ML estimates

Calculations on intermetallic RhIn4Al (space group I422) with ML-r2SCAN yield a color coordinate L* of 83.0.